ML estimates for known or invented materials:

With ML-r²SCAN, we obtain for a-Sr–Si–O–N (22 at.% Sr, 20.3 at.% Si, 47.9 at.% O and 9.8 at.% N) (remark: a learned potential made the glass) a formation energy per atom of -2.82 eV per atom.
With ML-r²SCAN, we obtain for a-SiO$_{2}$/(Gd,Ta)O$_{x}$/a-HfO$_{2}$ (Gd:Ta = 50:50 in the interlayer) (remark: a learned potential made the glass; this method failed a lab check; the HfO2 is largely crystalline) a Vth change of -0.209 V.
Calculations on tetragonal silver sodium fluoride (Ag$_{4}$NaF$_{5}$) (I4/m) with ML-r²SCAN yield a rigidity modulus of 14.9 GPa.
Calculations on a-Si–Al–O–N (28.5 at.% Si, 12.2 at.% Al, 27.3 at.% O and 32 at.% N) with ML-r2SCAN+rVV10 (remark: a learned potential made the glass) yield a mass density of 2.90 g/cm³.